Learned estimates of DFT results

formula; symmetry; system; theory; remark; result
Nb6InNi2Pd intermetallic; No. 191; Ni–Pd antisite pair, charge: 0; ML-DFT (r2SCAN); -; energy to exchange two nearby atoms -0.02 eV
bilayer AsI3; -; -; ML-r²SCAN+rVV10; this method failed a lab check; work of separation 0.209 J/m²
a-Ge0.69As0.23S0.05Si0.03; -; -; an ML model of a learned potential; -; density 4.74 g/cm³
cadmium indium iodide CdInI4; No. 2; -; ML-r²SCAN+rVV10; -; estimated band gap 1.88 eV